| Crystal | Symmetry | Method | Result |
|---|---|---|---|
| KMoF7 | #205 | ML-r2SCAN shifted to the HSE06 gap | refractive index n (λ → ∞) 1.64 |
| TaCrGaNb | P63mc | ML-DFT-r2SCAN | mean imaginary part of the interband dielectric function from 800 to 2500 nm 40.9 |
| IrPbZn2 | #139 | ML-DFT-r2SCAN | spectral reflectance R(λ) at 450 nm 49.7 % |
| Y2ZrSe5 | #62 | ML-DFT-r2SCAN | m*_pol (electron) 0.92 m0 |